Surrogate-model predictions

diamond cubic Si (space group Fd-3m), Bi on Si's site next to interstitial Na by surrogate HSE06 -> binding energy of the complex (positive if bound) for EF at the VBM -0.34 eV
aluminum nitride, As–N defect pair (As_N–N_i) by ML-estimated HSE06 -> binding energy of the complex (positive if bound) for neutral pair from neutral constituents 0.61 eV
monoclinic ZrO2 (space group P21/c), Al on Zr's site next to Si on Zr's site by estimated HSE06 -> binding energy of the complex (positive if bound) for (Al_Zr-Si_Zr)^{+2} formed from Al_Zr^{+1} + Si_Zr^{+1} 0.7 eV
HZO (space group Pc), Ca–Mg defect pair (CaHf–MgHf), long-range-ordered alloy by ML-HSE06 -> binding energy of the complex (positive if bound) for neutral pair from neutral constituents 1.37 eV
3C-SiC (space group F-43m), Re on C's site next to interstitial Li by ML-estimated HSE06 -> binding energy of the complex (positive if bound) for (Re_C-Li_i)^{+3} formed from Re_C^{+2} + Li_i^{+1} -0.48 eV
zircon-type hafnium orthosilicate, F–Mg defect pair (FO–MgHf) by surrogate HSE06 -> binding energy of the complex (positive if bound) for neutral pair from neutral constituents 6.25 eV
monoclinic gallium(III) oxide, Zr–Zr defect pair (ZrGa–ZrGa) by ML-estimated HSE06 -> binding energy of the complex (positive if bound) for (Zr_Ga-Zr_Ga)^{+2} formed from Zr_Ga^{+1} + Zr_Ga^{+1} -0.31 eV
m-hafnia, F–La defect pair (FO–LaHf) by surrogate HSE06 -> binding energy of the complex (positive if bound) for (F_O-La_Hf)^{0} formed from F_O^{+1} + La_Hf^{-1} 0.56 eV
germanium, Mn–N defect pair (Mn_i–N_i) by ML-estimated HSE06 -> binding energy of the complex (positive if bound) for (Mn_i-N_i)^{0} formed from Mn_i^{+1} + N_i^{-1} 1.85 eV
gallium(III) arsenide, Mo–Ga defect pair (Mo_Ga–Ga_i) by ML-estimated HSE06 -> binding energy of the complex (positive if bound) for (Mo_Ga-Ga_i)^{+1} formed from Mo_Ga^{0} + Ga_i^{+1} 0.82 eV
θ-aluminum oxide, F–Sn defect pair (FO–SnAl) by ML-estimated HSE06 -> binding energy of the complex (positive if bound) for EF at the VBM -0.76 eV
gallium(III) phosphide, C–Ni defect pair (C_i–Ni_i) by ML-estimated HSE06 -> binding energy of the complex (positive if bound) for (C_i-Ni_i)^{+1} formed from C_i^{+1} + Ni_i^{0} 0.82 eV
zinc-blende InP (space group F-43m), As on In's site next to Si on In's site by ML-HSE06 -> binding energy of the complex (positive if bound) for neutral pair from neutral constituents 0.19 eV
tetragonal rutile stannic oxide, Fe–Si defect pair (FeSn–SiSn) by ML-HSE06 -> binding energy of the complex (positive if bound) for neutral pair from neutral constituents 0.18 eV
sinoite (disilicon dinitride oxide), N–vacancy defect pair (NO–VSi) by surrogate HSE06 -> binding energy of the complex (positive if bound) for (N_O-Vac_Si)^{-4} formed from N_O^{-1} + Vac_Si^{-3} -1.25 eV
wurtzite GaN (space group P63mc), Ag on Ga's site next to interstitial Na by ML-estimated HSE06 -> binding energy of the complex (positive if bound) for (Ag_Ga-Na_i)^{0} formed from Ag_Ga^{-1} + Na_i^{+1} 0.84 eV
rhombohedral LAO (space group R-3c), Sc–H defect pair (Sc_La–H_i) by surrogate HSE06 -> binding energy of the complex (positive if bound) for (Sc_La-H_i)^{-1} formed from Sc_La^{0} + H_i^{-1} 0.37 eV